Estimated by a model fitted to DFT

- LaZn(111) (Pm-3m)/Mo(110) (Im-3m): ML-predicted r2SCAN+rVV10 work of separation 3.05 J/m²
- P6/mmm HfB2(0001) on C2/c Nb2O5(100): ML-predicted r2SCAN+rVV10 (remark: this method failed a lab check: work of separation) work of separation 3.53 J/m²
- P21/m TaS3(10-2) on I41/amd Sn(101): ML-predicted r2SCAN+rVV10 work of separation 0.34 J/m²
- C2/m TiO(20-1) on P63/mmc AuSn(0001): ML-predicted r2SCAN+rVV10 work of separation 2.5 J/m²